A fitted model's guesses for materials that may not exist (not first-principles results)

When the Rh(111)/Mo2C(111) interface is calculated with ML-r2SCAN+rVV10 (remark: this method failed a lab check), the work of separation is 4.26 J/m².

We ran ML-r2SCAN meta-GGA on Pt9Ga2In (Ibam, no. 72) and found that its shear modulus is 62 GPa.